Predictions of a model fitted to DFT for real and hypothetical materials (not calculations).

[ML-r²SCAN] BaNb3Au2 in P6/mmm: formation energy = -0.04 eV/atom
[ML-r²SCAN] Mo4Rh in P4_2/mmc, tetragonal: formation energy = 0.01 eV/atom
[ML-r²SCAN] La7MgInSr7O24 in P1, triclinic: formation energy = -2.92 eV/atom
[ML-r²SCAN] Ba6Yb2Co3Si2As10 in Ibam, orthorhombic: formation energy = -1.02 eV/atom
[ML-r²SCAN] SrAl2SnBr in P4/nmm, tetragonal: formation energy = -0.74 eV/atom
[ML-r²SCAN] Tl2SiO3 in P-1, triclinic: formation energy = -1.91 eV/atom
[ML-r²SCAN] Gd2Mg6P6SeO23 in P-1, triclinic: formation energy = -2.88 eV/atom
[ML-r²SCAN] Th2Mg9Ir9Au3C3 in P-6, hexagonal: formation energy = -0.50 eV/atom
[ML-r²SCAN] Sc4Au2Y5 in P2/m, monoclinic: formation energy = -0.29 eV/atom
[ML-r²SCAN] BeSi4O9 in Ccc2, orthorhombic: formation energy = -2.99 eV/atom
[ML-r²SCAN] SeRh4Pt in Immm, orthorhombic: formation energy = 0.00 eV/atom
[ML-optB86b-vdW] YBi3O6 in R32, rhombohedral: formation energy = -1.83 eV/atom
[ML-r²SCAN] ScGeF7 in P2_1, monoclinic: formation energy = -3.34 eV/atom
[ML-r2SCAN+rVV10] Cd4Ga16Sb16TeSe3 in C2, monoclinic: formation energy = -0.27 eV/atom
[ML-PBEsol] TaSeS in Imma, orthorhombic: formation energy = -0.91 eV/atom
[ML-r²SCAN] Ra2Ti3Nb4O18 in P21/c: formation energy = -3.18 eV/atom